Surrogate-model predictions for materials that may not exist (not first-principles results)

Within an ML model of a dielectric-dependent hybrid with spin–orbit coupling, KTaO3/LaScO3, pseudomorphic on Ba0.5Sr0.5TiO3(001) (remark: this method failed a lab check) is found to have a valence band offset E_v(KTaO3) − E_v(LaScO3) of -0.2 eV.

NaTaO3/BaxPb1−xTiO3 (x = 0.5), pseudomorphic on PrScO3(001) was studied in an ML model of a dielectric-dependent hybrid with spin–orbit coupling (remark: this method failed a lab check), where its valence band offset E_v(NaTaO3) − E_v(Ba0.5Pb0.5TiO3) equals -0.8 eV.

CaxPb1−xHfO3 (x = 0.5)/KTaO3, pseudomorphic on BaSn0.5Ge0.5O3(001) was studied in an ML model of a dielectric-dependent hybrid with spin–orbit coupling (remark: this method failed a lab check), where its valence band offset E_v(Ca0.5Pb0.5HfO3) − E_v(KTaO3) equals 1.0 eV.

KNbO3/SrHfxSn1−xO3 (x = 0.5), pseudomorphic on Sr0.5Pb0.5Zr0.5Ti0.5O3(001) was studied in an ML model of a dielectric-dependent hybrid with spin–orbit coupling (remark: this method failed a lab check), where its valence band offset E_v(KNbO3) − E_v(SrHf0.5Sn0.5O3) equals 0.8 eV.

Within an ML model of a dielectric-dependent hybrid with spin–orbit coupling, PbTiO3/LaAlxIn1−xO3 (x = 0.75), pseudomorphic on Na0.5Ag0.5TaO3(001) (remark: this method failed a lab check) is found to have a valence band offset E_v(PbTiO3) − E_v(LaAl0.75In0.25O3) of 1.2 eV.

LaGa0.75Sc0.25O3/LaScO3 on SrZrO3(001) was studied in an ML model of a dielectric-dependent hybrid with spin–orbit coupling (remark: this method failed a lab check), where its valence band offset E_v(LaGa0.75Sc0.25O3) − E_v(LaScO3) equals 0.1 eV.

Within an ML model of a dielectric-dependent hybrid with spin–orbit coupling, β-(AlxGa1−x)2O3 (x = 0.25)/β-AlxIn1−xGaO3 (x = 0.75), pseudomorphic on β-Al0.25Ga1.75O3(010) (remark: this method failed a lab check) is found to have a valence band offset E_v(β-Al0.5Ga1.5O3) − E_v(β-Al0.75In0.25GaO3) of 0.0 eV.

Within an ML model of a dielectric-dependent hybrid with spin–orbit coupling, KNbO3/K0.5Ag0.5Ta0.25Nb0.75O3, pseudomorphic on SrHfO3(001) (remark: this method failed a lab check) is found to have a valence band offset E_v(KNbO3) − E_v(K0.5Ag0.5Ta0.25Nb0.75O3) of -0.1 eV.

SrSnO3/BaHfxTi1−xO3 (x = 0.5), pseudomorphic on LaGaO3(001) was studied in an ML model of a dielectric-dependent hybrid with spin–orbit coupling (remark: this method failed a lab check), where its valence band offset E_v(SrSnO3) − E_v(BaHf0.5Ti0.5O3) equals -0.6 eV.

Within an ML model of a dielectric-dependent hybrid with spin–orbit coupling, PbHfO3/LaAl0.5Y0.5O3 on Ba0.5Pb0.5TiO3(001) (remark: this method failed a lab check) is found to have a valence band offset E_v(PbHfO3) − E_v(LaAl0.5Y0.5O3) of 0.8 eV.

BiAl0.5Sc0.5O3/Sr0.5Ca0.5Zr0.5Hf0.5O3 on BaSnO3(001) was studied in an ML model of a dielectric-dependent hybrid with spin–orbit coupling (remark: this method failed a lab check), where its valence band offset E_v(BiAl0.5Sc0.5O3) − E_v(Sr0.5Ca0.5Zr0.5Hf0.5O3) equals 1.0 eV.

KNbO3/NaxAg1−xTaO3 (x = 0.5), pseudomorphic on YScO3(001) was studied in an ML model of a dielectric-dependent hybrid with spin–orbit coupling (remark: this method failed a lab check), where its valence band offset E_v(KNbO3) − E_v(Na0.5Ag0.5TaO3) equals -0.4 eV.

Within an ML model of a dielectric-dependent hybrid with spin–orbit coupling, CaHf0.5Ti0.5O3/AgNbO3 on LSAT(001) (remark: this method failed a lab check) is found to have a valence band offset E_v(CaHf0.5Ti0.5O3) − E_v(AgNbO3) of -1.2 eV.

Within an ML model of a dielectric-dependent hybrid with spin–orbit coupling, KTaxSb1−xO3 (x = 0.5)/KNbO3, pseudomorphic on SrTiO3(001) (remark: this method failed a lab check) is found to have a valence band offset E_v(KTa0.5Sb0.5O3) − E_v(KNbO3) of -0.6 eV.

NaSbO3/LaAlxLu1−xO3 (x = 0.25), pseudomorphic on SrTiO3(001) was studied in an ML model of a dielectric-dependent hybrid with spin–orbit coupling (remark: this method failed a lab check), where its valence band offset E_v(NaSbO3) − E_v(LaAl0.25Lu0.75O3) equals -1.3 eV.

Within an ML model of a dielectric-dependent hybrid with spin–orbit coupling, β-Al0.25In0.25Ga1.5O3/β-(AlxGa1−x)2O3 (x = 0.625), pseudomorphic on β-In0.5Ga1.5O3(010) (remark: this method failed a lab check) is found to have a valence band offset E_v(β-Al0.25In0.25Ga1.5O3) − E_v(β-Al1.25Ga0.75O3) of 0.1 eV.

Within an ML model of a dielectric-dependent hybrid with spin–orbit coupling, β-AlInxGa1−xO3 (x = 0.5)/β-AlInxGa1−xO3 (x = 0.25), pseudomorphic on β-Ga2O3(−201) (remark: this method failed a lab check) is found to have a valence band offset E_v(β-AlIn0.5Ga0.5O3) − E_v(β-AlIn0.25Ga0.75O3) of 0.3 eV.

β-(AlxGa1−x)2O3 (x = 0.375)/β-Al0.75In0.5Ga0.75O3, pseudomorphic on β-Al1.25Ga0.75O3(−201) was studied in an ML model of a dielectric-dependent hybrid with spin–orbit coupling (remark: this method failed a lab check), where its valence band offset E_v(β-Al0.75Ga1.25O3) − E_v(β-Al0.75In0.5Ga0.75O3) equals -0.5 eV.

BaZrO3/SrSnxHf1−xO3 (x = 0.75), pseudomorphic on CaZr0.25Hf0.75O3(001) was studied in an ML model of a dielectric-dependent hybrid with spin–orbit coupling (remark: this method failed a lab check), where its valence band offset E_v(BaZrO3) − E_v(SrSn0.75Hf0.25O3) equals 0.3 eV.

AgNbO3/AgTaO3, pseudomorphic on CaSnO3(001) was studied in an ML model of a dielectric-dependent hybrid with spin–orbit coupling (remark: this method failed a lab check), where its valence band offset E_v(AgNbO3) − E_v(AgTaO3) equals 0.3 eV.

Within an ML model of a dielectric-dependent hybrid with spin–orbit coupling, KNbO3/Sr0.5Pb0.5Hf0.5Ti0.5O3 on NdGaO3(001) (remark: this method failed a lab check) is found to have a valence band offset E_v(KNbO3) − E_v(Sr0.5Pb0.5Hf0.5Ti0.5O3) of -1.2 eV.

β-Al0.25In0.25Ga1.5O3/β-(AlxGa1−x)2O3 (x = 0.375), pseudomorphic on β-In0.5Ga1.5O3(001) was studied in an ML model of a dielectric-dependent hybrid with spin–orbit coupling (remark: this method failed a lab check), where its valence band offset E_v(β-Al0.25In0.25Ga1.5O3) − E_v(β-Al0.75Ga1.25O3) equals 0.0 eV.

Within an ML model of a dielectric-dependent hybrid with spin–orbit coupling, β-(InxGa1−x)2O3 (x = 0.125)/β-AlxIn1−xGaO3 (x = 0.5), pseudomorphic on β-AlGaO3(−201) (remark: this method failed a lab check) is found to have a valence band offset E_v(β-In0.25Ga1.75O3) − E_v(β-Al0.5In0.5GaO3) of -0.3 eV.

Within an ML model of a dielectric-dependent hybrid with spin–orbit coupling, LaScO3/LaGa0.75Sc0.25O3 on LaInO3(001) (remark: this method failed a lab check) is found to have a valence band offset E_v(LaScO3) − E_v(LaGa0.75Sc0.25O3) of -0.1 eV.